Approximate values: calculated results with some random noise added.

The approximate PBE0 binding energy Eb (C_O⁺³ + Mg_Al⁻¹ ⇌ (C_O-Mg_Al)⁺², isolated defects minus complex) for a defect pair of Mg at the Al position and C at the O position in alpha-aluminum oxide is 1.89 eV.
With approximate HSE06 hybrid DFT, the interfacial segregation energy (Ge bulk reference) for the Si₀.₅Ge₀.₅/Ge(001) heterojunction with an interfacial Ge or Si atom replaced by Al (1.55×10¹⁴/cm²) (remark: the alloy is an ordered stand-in) is 0.0 eV.
With exchange and correlation described by approximate HSE06 hybrid DFT, the binding energy Eb (neutral defects, isolated defects minus complex) for a defect pair of a vacant O site and C at the Al position in alpha-aluminum oxide (R3̄c) (remark: C_Al–v_O can rearrange into a lower defect) is about 1.76 eV.
What does approximate HSE06 hybrid DFT give for the binding energy Eb (neutral defects, isolated defects minus complex) of Cl on O's site next to interstitial H in monoclinic ZrO2 (P21/c)? about 2.25 eV.
Using approximate HSE06 hybrid DFT, we find that the migration energy in the (0 0 1) plane for Ru diffusing interstitially in hexagonal aluminum nitride (P6₃mc, wurtzite, charge state +2) is about 3.20 eV.
The approximate HSE06 hybrid DFT result for the ΔE (main interface site → interstitial site in bulk In₀.₅Ga₀.₅As) of In₀.₅Ga₀.₅As on InP(001) with Cl incorporated interstitially at the interface (1.43×10¹⁴/cm²) (remark: a nearly equal site gives another shift) is about -0.2 eV.
The approximate HSE06 hybrid DFT migration barrier in all three dimensions for Zn diffusing interstitially in cubic magnesium oxide (Fm3̄m, rock-salt, charge state 0) is 1.01 eV.
Approximate HSE06 hybrid DFT binding energy Eb (neutral defects, isolated defects minus complex) for a defect pair of Y at the Al position and Y at the Al position in α-aluminum oxide: 0.09 eV.
The entry for Ta migration by the interstitial mechanism in AlN (P63mc, wurtzite, charge +2, unpaired electrons: 1) records the approximate HSE06 hybrid DFT migration energy in the (0 0 1) plane as 1.6 eV.
Approximate r2SCAN meta-GGA | Fe_Al, Fe_Ga or Fe_In at the In₀.₅Al₀.₅P/In₀.₅Ga₀.₅P(001) interface (1.55×10¹⁴/cm²) | solute energy relative to the main interface site (substituted for Ga, second atomic layer on the In₀.₅Ga₀.₅P side) | about -0.01 eV
The approximate r2SCAN meta-GGA result for the work of adhesion Wad for rigid separation of an In₃Pt/a-SiO₂ stack (remark: a learned potential made the glass) is 0.0 J/m2.
The approximate r2SCAN meta-GGA number for the bulk-to-interface segregation energy ΔE_seg (In₀.₅Al₀.₅As bulk reference) of Se in place of As or P at the interface of In0.5Al0.5As on InP(001) (0.72×10¹⁴ per cm²) is -0.11 eV.
For a system consisting of Mn in place of Al, Ga or In at the interface of In0.5Al0.5As on In0.5Ga0.5As(001) (1.44×10¹⁴ per cm²), the approximate HSE06 hybrid DFT bulk-to-interface segregation energy ΔE_seg (In₀.₅Al₀.₅As bulk reference) is about -0.12 eV.
This section concerns Al-vacancy-assisted migration of Al-site Zr in monoclinic aluminum oxide (C2/m, θ-phase, charge state -2), whose upper limit of the migration energy for three-dimensional diffusion in approximate r2SCAN meta-GGA is about 4.0 eV.
With exchange and correlation described by approximate r2SCAN (Ansatz, on a learned potential's structure, mesh ang: 32), the GB segregation energy E_seg per defect for a Σ11(113) grain boundary in Cu with O at interstitial site 1 (2-fold supercell) is -0.14 eV.
